Estimated by a model fitted to DFT

compound  symmetry  system  method  result
ferroelectric orthorhombic HfO2  -  hydrogen interstitial adjacent to niobium substituting for hafnium  ML-predicted DFT-HSE06  pair binding energy (Nb_Hf• + H_i• -> (Nb_Hf-H_i)••, positive if bound) -0.06 eV
α-quartz SiO2  #154  silicon vacancy defect adjacent to scandium substituting for silicon  ML-estimated DFT-HSE06  pair binding energy (Sc_Si′ + v_Si× -> (Sc_Si-v_Si)′, positive if bound) 2.14 eV
β-Ga2O3  -  hydrogen interstitial adjacent to antimony substituting for gallium  ML-predicted DFT-HSE06  pair binding energy (neutral pair from neutral constituents, positive if bound) 0.3 eV
zinc-blende GaAs  F-43m  C on Ga's site next to interstitial F  estimated DFT-HSE06  pair binding energy (neutral pair from neutral constituents, positive if bound) 1.89 eV
Si  -  platinum on a lattice site adjacent to gold on a lattice site  ML-predicted DFT-HSE06  pair binding energy (neutral pair from neutral constituents, positive if bound) 1.48 eV
Ge  -  hydrogen interstitial adjacent to the copper interstitial  surrogate DFT-HSE06  pair binding energy (Cu_i• + H_i′ -> (Cu_i-H_i)×, positive if bound) 1 eV
A-La2O3  -  sulfur substituting for oxygen adjacent to sodium substituting for lanthanum  ML-predicted DFT-HSE06  pair binding energy (Na_La′′ + S_O•••• -> (Na_La-S_O)••, positive if bound) 2.5 eV
monoclinic ZrO2  P21/c  P on Zr's site next to a vacancy of Zr  surrogate DFT-HSE06  pair binding energy (P_Zr• + v_Zr′′′′ -> (P_Zr-v_Zr)′′′, positive if bound) 2.02 eV